Machine-learning estimates for known or invented materials.

amorphous Si51Ti18Sb17Ca14 oxide was studied in ML-DFT (r2SCAN) (remark: a learned potential made the glass), where its static relative permittivity ε$_r$ equals 8.5.